{"compound": "CrS", "space_group": "P6_3/mmc, no. 194", "method": "ML-r2SCAN", "intraband plasma frequency [eV]": 3.0}
{"compound": "Cr6Co", "space_group": "Cmme, no. 67", "method": "ML-r2SCAN", "intraband plasma frequency [eV]": 2.4}
{"compound": "La12ReIr6", "space_group": "R-3, no. 148", "method": "ML-r2SCAN", "intraband plasma frequency [eV]": 1.8}
{"compound": "LuPtSi", "space_group": "R32, no. 155", "method": "ML-r2SCAN", "intraband plasma frequency [eV]": 2.5}
{"compound": "Li2Y2Sc4CrN3", "space_group": "P-3m1", "method": "ML-r2SCAN", "intraband plasma frequency [eV]": 2.0}
{"compound": "Ag11Al9", "space_group": "P2/m, no. 10", "method": "ML-r2SCAN", "intraband plasma frequency [eV]": 5.4}
{"compound": "ScGaSi", "space_group": "C2/m", "method": "ML-r2SCAN", "intraband plasma frequency [eV]": 3.6}
{"compound": "NiPd3", "space_group": "P6_3/mmc, no. 194", "method": "ML-r2SCAN+rVV10", "intraband plasma frequency [eV]": 5.2}
{"compound": "SrCo3Al5", "space_group": "Cmcm, no. 63", "method": "ML-r2SCAN, from the Fermi surface", "directionally averaged Drude plasma energy [eV]": 2.8}
{"compound": "Mg4WZn3", "space_group": "Pm, no. 6", "method": "ML-r2SCAN", "intraband plasma frequency [eV]": 4.1}
{"compound": "Zr2Sc3Be2Co2Mo4", "space_group": "P-1, no. 2", "method": "ML-r2SCAN", "intraband plasma frequency [eV]": 2.3}
{"compound": "Mg19Sc3Al4GaAu12", "space_group": "Cm, no. 8", "method": "ML-r2SCAN", "intraband plasma frequency [eV]": 3.7}